Cs₃Cu₃Sn₂ intermetallic in R3̄m, No. 166; ML-r2SCAN+rVV10 shifted to the HSE06 gap; refractive index at 589 nm (along c) 3.9
calcium manganese oxide (Ca₂MnO₃) in Pnma, No. 62; ML-r2SCAN shifted to the HSE06 gap; refractive index at 589 nm (along c) 2.0